We used a machine-learned model to estimate what the named method would give for every value below; these are not calculations or measurements. Some random noise has been added.

We report the ML-DFT-r2SCAN dopant segregation energy (positive if the dopant prefers the semiconductor interior to every interface site) for the W/SiGe(100) heterointerface hosting the B_Si substitutional defect (remark: an idealized interface) as about -1.11 eV.
This section concerns interstitial hydrogen at the buried interface of VSi2-covered Si(110) (remark: an idealized interface), whose bulk-to-interface segregation energy in ML-DFT-r2SCAN is -1.04 eV.
For reference, the ML-DFT-r2SCAN solute segregation energy (energy with the dopant at its preferred interface site less that with it in the semiconductor) for TiRu (relaxed from COD 1537946) on Si(100) with one nitrogen atom in place of a host Si atom at the interface (remark: an idealized interface) is -2.4 eV.
ML-DFT-r2SCAN puts the dopant segregation energy (best interface site relative to the semiconductor interior, negative if the interface is preferred) for indium on the Ge sublattice in the interfacial region of Hf2Si/Ge(100) (remark: an idealized interface) at about -1.1 eV.
For substitutional tin at the junction of V3Pd (relaxed from COD 1523039) and Ge(110) (remark: an idealized interface), ML-DFT-r2SCAN gives the interfacial dopant segregation energy as 0.0 eV.
For selenium on a host lattice site at the interface of Ge(110) with an overlayer of ZrVSi (remark: an idealized interface), the ML-DFT-r2SCAN interfacial segregation energy (energy at the preferred interface site, taking the semiconductor interior as zero) is -2.9 eV.
[ML-DFT-r2SCAN] The interface segregation energy for PtAl2 (relaxed from COD 9009032) on Si(110) with interstitial titanium at the interface (remark: an idealized interface) is -2.84 eV.
In the case of the Zr_i defect at an interface site in the Cu/Si(111) stack (remark: an idealized interface), the bulk-to-interface segregation energy from ML-DFT-r2SCAN is about -0.83 eV.
The ML-DFT-r2SCAN data give the interfacial segregation energy (energy at the preferred interface site, taking the semiconductor interior as zero) for antimony on a host lattice site at the junction of NiSi and SiGe(100) (remark: an idealized interface) as -1.45 eV.
Property: energy of segregation (dopant at the optimal interface site minus dopant in the semiconductor); system: a single hafnium interstitial at the interface that Si(110) forms with CuS2 (remark: an idealized interface); ML-DFT-r2SCAN value: -5.09 eV.
